Approximate values from a learned model for possibly hypothetical materials:

Within ML-r2SCAN meta-GGA, largely disordered Ni₃Be/SiO₂ (remark: a learned potential made the glass) is found to have a W_sep (unrelaxed) of 1.24 J/m^2.

Within ML-r2SCAN meta-GGA, TcW₅As₁₂ (space group P1̄, triclinic) is found to have an estimated Eg of 0.00 eV.

Within ML-r²SCAN with hybrid band edges, Zr₀.₅Nd₀.₅O₁.₅N₀.₁₇ on a GaN substrate (remark: a learned potential made the glass; this method failed a lab check; 4f levels left out) is found to have a conduction band offset (barrier for electrons) of 1.39 eV.

Within ML-r²SCAN+U, MnBiBO₆ (space group Imm2, orthorhombic) is found to have a CBM effective mass of 0.67 m_0.

the junction between SrSnO₃ and Sr₀.₅Pb₀.₅ZrO₃ on NdScO₃(001) was studied in an ML model of a dielectric-dependent hybrid + spin-orbit coupling (remark: this method failed a lab check), where its valence band lineup (SrSnO₃ measured from Sr₀.₅Pb₀.₅ZrO₃) equals -1.60 eV.

the junction between GaAsSb (Sb fraction 0.625) and AlSb on GaSb(001) was studied in ML-HSE06 + spin-orbit coupling (remark: this method failed a lab check), where its valence band lineup (GaAs₀.₃₇₅Sb₀.₆₂₅ measured from AlSb) equals 0.37 eV.

InAuZn₂O₄ (101̄2) (space group P6₃/mmc, hexagonal) (from the bulk band edges) was studied in ML-HSE06 hybrid DFT, where its valence band maximum below the vacuum level equals 5.55 eV.

Within ML-r2SCAN meta-GGA, a film of YIn on AlGaSb₂(001) is found to have an interface energy E_int of -0.50 J/m^2.

Within an ML model of a dielectric-dependent hybrid + spin-orbit coupling, PbTiO3/KNbO3 on NaTa0.25Nb0.75O3(001) (remark: this method failed a lab check) is found to have a conduction band lineup (KNbO₃ measured from PbTiO₃) of -0.59 eV.

Within ML-r2SCAN meta-GGA, erbium oxysulphide (Er₂O₂S) (space group P3̄m1, trigonal) is found to have a static dielectric constant of 12.8.

Ba vacancy in Li2Ba3Zr(PO4)4 (space group P3) was studied in ML-HSE06 hybrid DFT (remark: further charges may be stable), where its ε(0/−) − Ev equals 0.87 eV.

P42/mnm TaO2(110) on P63mc GaN(11-20) was studied in ML-r²SCAN+rVV10 with HSE06 band edges (remark: this method failed a lab check), where its barrier height ΦBn equals 0.55 eV.

Within ML-DFT (PBEsol), Cr₉Si₃B₈N₄ (space group R3m, rhombohedral) is found to have an estimated Eg of 0.00 eV.

Within ML-r²SCAN+rVV10, 1L-ZrS₂ contacted by Ni(100) is found to have a Wad (unrelaxed) of 2.08 J/m^2.

In0.3125Ga0.6875As0.875P0.125/Al0.5625Ga0.4375As on GaAs(001) was studied in ML-HSE06 + spin-orbit coupling (remark: this method failed a lab check), where its conduction band lineup (Al₀.₅₆₂₅Ga₀.₄₃₇₅As measured from In₀.₃₁₂₅Ga₀.₆₈₇₅As₀.₈₇₅P₀.₁₂₅) equals 0.57 eV.

Within ML-r2SCAN meta-GGA, AuScP (space group P4̄m2, tetragonal) is found to have a plasma frequency of 3.51 eV.

GdNaFr₂I₆ (space group Fm3̄m, cubic) was studied in ML-r²SCAN+rVV10, where its formation energy equals -1.66 eV per atom.

a-Ta₂O₅-SiO₂-BaO (23.5 mol% SiO₂ and 8.4 mol% BaO, balance Ta₂O₅) was studied in ML-r²SCAN with HSE06's shift (remark: a learned potential made the glass; this method failed a lab check), where its estimated Eg (Tauc) equals 4.76 eV.

Within ML-r²SCAN+rVV10, K(110)/ThO₂(111) (remark: this method failed a lab check) is found to have an interface separation energy of 0.27 J/m^2.

Within ML-r²SCAN+U, MoCrSr₂O₆ (space group C2/c, monoclinic) (remark: without LO-TO splitting) is found to have a highest optical phonon frequency at Γ of 817 cm⁻¹.

Within ML-r2SCAN meta-GGA, the neutral point defect V_Se in MoPdSe₂ (space group R3̄m, rhombohedral) (μ_Se at the Se-rich limit) is found to have a defect formation enthalpy ΔHf of 2.90 eV.

Within ML-r²SCAN+rVV10, a-Al₀.₈₃Mg₀.₁₇O₀.₇₂N₀.₄₆ (remark: a learned potential made the glass) is found to have a mass density of 3.02 g/cm3.

Within ML-r²SCAN+rVV10, Cu(111)/BeO(101̄0) (remark: this method failed a lab check) is found to have an interface separation energy of 0.66 J/m^2.

Within ML-r2SCAN meta-GGA, Pt₂RhTi₃ (1 1 0) (space group Cm, monoclinic) is found to have a work function of 4.06 eV.

The (11-24) surface of SrRh5 (space group P6/mmm) was studied in ML-r2SCAN meta-GGA, where its work function equals 3.89 eV.

Within ML-r2SCAN meta-GGA, amorphous SiO2/HfO2 with an oxide layer of 75% Ta and 25% In (remark: a learned potential made the glass; this method failed a lab check; the HfO2 is largely crystalline) is found to have a Vth change of -0.159 V.

Te₃O₁₀H₂ (1 0 0) (space group P4̄, tetragonal) was studied in ML-r2SCAN meta-GGA, where its valence band maximum below the vacuum level equals 8.18 eV.

The (010) surface of TaPdAu2 (space group C2/m) was studied in ML-r2SCAN meta-GGA, where its surface energy per unit area equals 1.56 J/m^2.

Within ML-r2SCAN meta-GGA, Ti₃La₂Se₆ (space group P4̄m2, tetragonal) is found to have an intrinsic resistivity at 300 K of 138 μΩ cm.

Within ML-r²SCAN+rVV10 with HSE06 band edges, Co(0001)/baddeleyite-structured HfO₂(001) is found to have a barrier height ΦBn of 1.80 eV.

Within ML-r2SCAN meta-GGA, Bi₃Li₄Na₂Cs₉F₂₄ (space group P2₁, monoclinic) (remark: without LO-TO splitting) is found to have a highest optical phonon frequency at Γ of 535 cm⁻¹.

1L-α-In₂Se₃ (tetrahedral In down) contacted by Rh(110) was studied in ML-r²SCAN+rVV10, where its Wad (unrelaxed) equals 2.82 J/m^2.